Estimated by a model fitted to DFT

According to ML-r2SCAN+rVV10, the β-Mo₂N (001)/tetragonal SrGa₄ (112) interface has an ideal work of separation (W_sep) of 2.71 J/m2. At the ML-r2SCAN+rVV10 level, the monoclinic ZrSe₃ (001)/tetragonal ZrO₂ (100) interface shows an ideal work of separation (W_sep) of 0.62 J/m2. According to ML-r2SCAN+rVV10, the cubic HfN (100)/orthorhombic RuSb₂ (101) interface (remark: this method failed a lab check: work of separation) has an ideal work of separation (W_sep) of 2.05 J/m2. At the ML-r2SCAN+rVV10 level, the cubic TaC (100)/orthorhombic CsPbBr₃ (010) interface (remark: this method failed a lab check: work of separation) shows an ideal work of separation (W_sep) of 0.66 J/m2. At the ML-r2SCAN+rVV10 level, the orthorhombic LiB₃O₅ (100)/monoclinic InTaO₄ (010) interface shows an ideal work of separation (W_sep) of 1.04 J/m2. At the ML-r2SCAN+rVV10 level, the orthorhombic HfSi (210)/cubic HfB₁₂ (100) interface shows an ideal work of separation (W_sep) of 3.51 J/m2. According to ML-r2SCAN+rVV10, the hexagonal V₂AlC (0001)/B2 TiRe (100) interface has an ideal work of separation (W_sep) of 5.83 J/m2. At the ML-r2SCAN+rVV10 level, the trigonal BaMg₂As₂ (0001)/rhombohedral KTbS₂ (101̄1) interface shows an ideal work of separation (W_sep) of 0.55 J/m2. At the ML-r2SCAN+rVV10 level, P-6m2 ZrTe(10-11) on R-3m PdCoO2(01-15) shows an ideal work of separation (W_sep) of 3.69 J/m2. According to ML-r2SCAN+rVV10, the orthorhombic CaTiO₃ (010)/defect chalcopyrite ZnAl₂Se₄ (100) interface has an ideal work of separation (W_sep) of 0.4 J/m2. According to ML-r2SCAN+rVV10, F-43m ScAuSn(110) on Fm-3m LuN(100) has an ideal work of separation (W_sep) of 1.38 J/m2. At the ML-r2SCAN+rVV10 level, the L12 VRh₃ (110)/fcc Rh (111) interface shows an ideal work of separation (W_sep) of 4.87 J/m2. At the ML-r2SCAN+rVV10 level, the monoclinic BaBiO₃ (001)/ilmenite-type CaSnO₃ (011̄2) interface shows an ideal work of separation (W_sep) of 1.19 J/m2. At the ML-r2SCAN+rVV10 level, the Pb (001)/ZnGa₂O₄ (001) interface (remark: this method failed a lab check: a work of adhesion's change between two substrates) shows a separation work of 0.73 J/m2. According to ML-r2SCAN+rVV10, the tetragonal TiGa₃ (112)/trigonal SrSb₂O₆ (101̄2) interface (remark: this method failed a lab check: work of separation) has an ideal work of separation (W_sep) of 1.86 J/m2. At the ML-r2SCAN+rVV10 level, the WC-type MoP (0001)/rock-salt LaBi (100) interface shows an ideal work of separation (W_sep) of 2.43 J/m2. At the ML-r2SCAN+rVV10 level, the cubic RuAl (110)/hexagonal Ru₂B₃ (101̄0) interface shows an ideal work of separation (W_sep) of 5.03 J/m2. According to ML-r2SCAN+rVV10, the orthorhombic YGe (111)/orthorhombic ScAlN₂ (010) [wurtzite (10-10)] interface (remark: this method failed a lab check: work of separation) has an ideal work of separation (W_sep) of 1.7 J/m2. According to ML-r2SCAN+rVV10, the Au (001)/B-terminated W₂B (001) interface (remark: this method has passed no lab check, and failed one on pairs that react) has a separation work of 2.75 J/m2. According to ML-r2SCAN+rVV10, the bcc Mo (110)/cubic Na₂Se (110) interface (remark: this method failed a lab check: work of separation) has an ideal work of separation (W_sep) of 1.26 J/m2. At the ML-r2SCAN+rVV10 level, the fcc Ni (100)/cubic Co₂MnSi (110) interface shows an ideal work of separation (W_sep) of 4.38 J/m2. At the ML-r2SCAN+rVV10 level, the cubic NiAl (110)/layered antiperovskite Na₄OI₂ (001) interface (remark: this method failed a lab check: work of separation) shows an ideal work of separation (W_sep) of 0.34 J/m2. At the ML-r2SCAN+rVV10 level, the B2 TiRe (111)/hexagonal Tb (0001) interface shows an ideal work of separation (W_sep) of 4.11 J/m2. At the ML-r2SCAN+rVV10 level, the bcc W (110)/cubic RuAl (110) interface shows an ideal work of separation (W_sep) of 5.24 J/m2. According to ML-r2SCAN+rVV10, the tetragonal RbAlF₄ (001)/cubic C (100) interface has an ideal work of separation (W_sep) of 0.21 J/m2. At the ML-r2SCAN+rVV10 level, P63/mmc Ti(10-11) on C2/m NbSb2(20-1) shows an ideal work of separation (W_sep) of 3.1 J/m2. According to ML-r2SCAN+rVV10, Fm-3m PaN(100) on P4132 Ta3Al2C(110) has an ideal work of separation (W_sep) of 2.5 J/m2. At the ML-r2SCAN+rVV10 level, the bcc W (111)/cubic YMg (110) interface shows an ideal work of separation (W_sep) of 3.25 J/m2. At the ML-r2SCAN+rVV10 level, the hexagonal Ni₃N (0001)/rhombohedral Bi₂Te₃ (0001) interface (remark: this method failed a lab check: work of separation) shows an ideal work of separation (W_sep) of 1.69 J/m2. According to ML-r2SCAN+rVV10, the fcc Rh (111)/orthorhombic ZrTe₅ (010) interface has an ideal work of separation (W_sep) of 1.39 J/m2. At the ML-r2SCAN+rVV10 level, Fm-3m VN(100) on Fm-3m ThP(100) shows an ideal work of separation (W_sep) of 1.43 J/m2. According to ML-r2SCAN+rVV10, the A15 Nb₃Te (100)/cubic SrHg (100) interface has an ideal work of separation (W_sep) of 2.08 J/m2.